These calculated values have been blurred a little, so none is exact

approximate HSE06 predicts that La on Zr's site next to Ti on Zr's site in monoclinic ZrO2 (P21/c) has a complex binding energy (neutral pair from neutral constituents, isolated defects minus complex) of 0.56 eV.

approximate HSE06 predicts that a N_O-V_O pair in polar orthorhombic hafnia (Pca21) (remark: the host may rearrange around N_O–v_O(+7); N_O–v_O(+7) may not be converged; N_O–v_O(+6) may not be converged; a level of N_O–v_O may be missing) has a charge-state transition level (7+/6+) referenced to the VBM of 0.16 eV.

approximate HSE06 predicts that a V_C-V_C pair in 4H-silicon carbide (P63mc) has a charge-state transition level (+/0) referenced to the VBM of 1.64 eV.

approximate HSE06 predicts that C on O's site next to F on O's site in β-Ga2O3 (C2/m) has a complex binding energy (C_O′′ + F_O^• ⇌ (C_O–F_O)′, isolated defects minus complex) of 1.78 eV.

approximate HSE06 predicts that a C_Ga-N_i pair in wurtzite gallium nitride has a complex binding energy (EF at midgap, isolated defects minus complex) of 2.22 eV.

approximate HSE06 predicts that a Ge_C-P_C pair in diamond (carbon) has a complex binding energy (EF at the VBM, isolated defects minus complex) of -2.01 eV.

approximate HSE06 predicts that a C_O-Ga_Al pair in α-aluminum oxide (R-3c) has a charge-state transition level (2+/0) referenced to the VBM of 2.97 eV.

approximate HSE06 gives a Mg_Al-V_Al pair in wurtzite aluminum nitride (remark: Mg_Al–v_Al(+2) can rearrange into a lower defect; the host may rearrange around Mg_Al–v_Al(+2); Mg_Al–v_Al can rearrange into a lower defect; v_Al can rearrange into a lower defect) a complex binding energy (EF at the VBM, isolated defects minus complex) of 0.77 eV.